Output of a DFT surrogate:

Compound; Symmetry; System; Method; Remark; Result
monolayer PtTe2 on PdBi2; -; -; ML-r2SCAN+rVV10 with HSE06 band edges; this method failed a lab check; φBn 0.54 eV
non-crystalline 42Nb2O5-47.3TiO2-10.7P2O5 (mol%); -; -; ML-r2SCAN with HSE06's shift; "a learned potential made the glass; this method failed a lab check"; predicted Tauc band gap 4.15 eV
Y3CoSi5; C2/c; -; ML-r2SCAN; -; electrical resistivity at 300 K 56 uOhm cm
Tl2Pb2USe6; C2/m; -; ML-r2SCAN+rVV10; -; hole effective mass 1.28 m_0
PbMn(PdO3)2; R-3; single Pb ↔ Mn site swap, charge: 0; ML-r2SCAN+U; -; formation energy of a close antisite pair 2.47 eV
TaGeSi (010); Fdd2; -; ML-r2SCAN; -; E_vac − EF 4.13 eV
Sr12SeS3F12; R-3; -; ML-r2SCAN+rVV10; without LO-TO splitting; highest-frequency Γ mode without LO–TO splitting 320 1/cm
AlAs1−xPx (x = 0.75)/In0.5Ga0.5As0.625P0.375 heterojunction (substrate: Ge(110)); -; -; ML-HSE06 + spin-orbit coupling; this method failed a lab check; barrier height for electrons going from the first layer to the second layer -0.01 eV
amorphous Ta0.6Ti0.4O2.3/Ge interface; -; -; ML-r2SCAN with hybrid band edges; "a learned potential made the glass; this method failed a lab check"; conduction band discontinuity (insulator minus the semiconductor) 1.39 eV
gadolinium oxide; Ia-3; V_O migration, ion charge: -2, path: the easiest; ML-r2SCAN on a learned potential's paths; -; migration barrier 0.92 eV
ZrNi4Ag; F-43m; (210) surface; ML-r2SCAN; -; E_vac − EF 4.33 eV
Sr2ZnUO6; Fm-3m; Zn and U on each other's sites, charge: 0; ML-r2SCAN; -; formation energy of a close antisite pair 3.40 eV
non-crystalline 90.7ZrO2-5.5Nb2O5-3.8P2O5 (mol%); -; -; ML-r2SCAN+rVV10; a learned potential made the glass; energy of formation -3.49 eV atom⁻¹
K3InPo3; C2/m; -; ML-r2SCAN+rVV10; -; hole effective mass 1.31 m_0
Ba3Ca21Al8N24; P-1; V_Ca (q = 0) center, Ca-rich growth conditions; ML-r2SCAN; -; formation enthalpy 3.94 eV
RbSbSe2; C2/c; -; ML-r2SCAN; -; bulk modulus K 13.8 GPa
Cd2ZnTe3; Imm2; -; ML-r2SCAN; -; static k value 10.6
non-crystalline C68H32 (density 1.731 g/cm³); -; -; ML-r2SCAN+rVV10; a learned potential made the glass; energy of formation 0.23 eV atom⁻¹
Cd2Si2Bi; P4/mbm; -; ML-r2SCAN; -; bare plasma frequency ωpl 5.77 eV
tugarinovite-structured MoO2 (010)–TiAl (101) interface; -; -; ML-r2SCAN+rVV10; this method failed a lab check; interfacial cleavage energy 3.31 J m⁻²
GaCuO2; P21/m; -; ML-r2SCAN and r2SCAN+rVV10; -; electronic part of the relative permittivity (εel) 5.29
CdSnBi2; I-42d; -; ML-r2SCAN+rVV10; -; bare plasma frequency ωpl 0.76 eV
In0.5Ga0.5As0.875P0.125/CdS heterojunction (substrate: AlSb(001)); -; -; ML-HSE06 + spin-orbit coupling; this method failed a lab check; barrier height for electrons going from the first layer to the second layer 0.27 eV
lithium indium telluride (010); Pmc21; from the bulk band edges; ML-r2SCAN+rVV10; -; ionization potential (IP) 5.46 eV
LiSbAsS4; P21/m; -; ML-HSE06; -; predicted bandgap energy 0.00 eV
orthorhombic SrY2O4 (001)/hexagonal BeO (10-10); -; -; ML-r2SCAN+rVV10; this method failed a lab check; work of separation (WoS) 1.32 J m⁻²
Hf3Be12AlHg4Os4; C2/m; -; ML-r2SCAN; -; predicted bandgap energy 0.00 eV
amorphous Cu64Ni25Al11 oxide; -; -; ML-r2SCAN+rVV10; a learned potential made the glass; ρ 5.36 g/cc
Sr2CuBi; Fm-3m; -; ML-r2SCAN+rVV10; without LO-TO splitting; highest-frequency Γ mode without LO–TO splitting 129 1/cm
MgBeAl3BO8; I4/mmm; -; ML-r2SCAN; -; bulk modulus K 230 GPa
ZrS2 monolayer contacted by Ir (111); -; -; ML-r2SCAN+rVV10 with HSE06 band edges; this method failed a lab check; φBn 0.67 eV
Ta2Zn3In2PbO12; I-4m2; -; ML-r2SCAN; -; E_f -2.17 eV atom⁻¹